Machine-learning estimates, not calculations

According to ML-estimated r2SCAN+rVV10, Im-3m Na(111) on Fd-3m ZnGa2O4(111) (remark: this method failed a lab check: work of separation) has a work of separation of 2.5 J/m².

According to ML-estimated r2SCAN+rVV10, a film of V3B4(001) on TiN(100) has a work of separation of 5.9 J/m².

According to ML-estimated r2SCAN+rVV10, a film of Sr2NI(0001) on CaCrO4(100) has a work of separation of 0.2 J/m².

At the ML-estimated r2SCAN+rVV10 level, a film of LaSe(100) on hexagonal CdSe(10-10) (remark: this method failed a lab check: work of separation) shows a work of separation of 0.8 J/m².